ML estimates for possibly hypothetical materials (not simulated directly)

ML-r²SCAN gives trigonal BaSrZn2Si2 [P-3m1, #164] a minimum unscreened plasma frequency of 0.9 eV.
ML-r²SCAN predicts that rhombohedral LaTiPSe [R3m, #160] has an imaginary part of the dielectric constant at a wavelength of 633 nm of 7.
ML-r²SCAN gives monoclinic Y6As3TeS2 [C2/m, #12] a Fermi-surface rms average of v_F of 7.0 ×10⁵ m/s.
ML-r²SCAN gives Yb2IrAgC [P4/mmm] a D(E_F) of 0.9 per eV per atom.
ML-r2SCAN+rVV10 with HSE06 band edges predicts that tetragonal CrO2 (100) on α-Zn2SiO4 (11-20) (remark: this method failed a lab check) has a p-type Schottky barrier height of 2.1 eV.
ML-r²SCAN gives Zr8C7Se2 [P-3m1] a V/N of 15 Å3/atom.
ML-r²SCAN gives cubic VCu4 [Pm-3m, #221] an incompressibility K of 152 GPa.
ML-r²SCAN gives tetragonal Fe6GeSi [P4/mmm, #123] a mean vibrational frequency of 221 cm-1.
ML-r²SCAN gives HoAl3Ni2Pd6 [Fd-3m] an elastic stiffness constant C12 of 137 GPa.
ML-r2SCAN+rVV10 predicts that monoclinic Cs2PaNpS4 [P2/m, #10] has a real part ε_1 of the complex permittivity for 633 nm light of 2.
ML-r2SCAN+U shifted to the HSE06 gap predicts that monoclinic RuRhTaO6 [P2_1, #4] has an optical anisotropy Δn in the long-wavelength limit of 0.18.
ML-HSE06+D3 gives tetragonal BaMoO4 [I4_1/a, #88] an estimated band gap with SOC of 5.7 eV.
ML-r²SCAN predicts that Mg7ScGa8Ag14Au14 [Fmmm] has a R at λ = 633 nm of 77 %.
ML-r2SCAN with HSE06 band edges gives an O vacancy defect in trigonal Cs2O [P-3m1, #164] (in the growth environment that most promotes this defect) (remark: further charges may be stable) a charge-state -1 formation energy (E_F at the VB maximum) of 4.3 eV.
ML-r²SCAN gives BaSn(AsO4)2 [C2/m] a gap to the next-higher conduction band of 2.1 eV.
ML-r2SCAN+rVV10 gives orthorhombic Tl2CuTiO4 [Pmn2_1, #31] an estimated band gap with SOC of 0.8 eV.
ML-r²SCAN gives orthorhombic MnAg3Ir3Rh [P2_12_12_1, #19] a D(E_F) of 0.7 per eV per atom.
ML-r²SCAN predicts that trigonal Cs2PtF6 [P-3m1, #164] has an incompressibility K of 26 GPa.
ML-r²SCAN gives CsNaCdH4 [P21/m] a gap to the next-higher conduction band of 0.3 eV.
ML-r²SCAN predicts that LaRhGeF [P4/nmm] has an ε_2^inter(5 eV) of 5.8.
ML-r²SCAN gives orthorhombic Mg2Zr5Zn3Co5Rh5 [Immm, #71] an ε_2^inter(2 eV) of 22.
ML-r²SCAN gives rhombohedral Zr6SbO [R-3, #148] a minimum unscreened plasma energy over polarizations of 2.1 eV.
ML-r²SCAN gives tetragonal Ta8Re3Ge9Os2 [I4/mmm, #139] a resistivity–mean free path product along the worst axis of 45 ×10⁻¹⁶ Ω m².
ML-r2SCAN+rVV10 gives tetragonal La2RhBi4 [P-4m2, #115] an ε_2^inter(1 eV) of 30.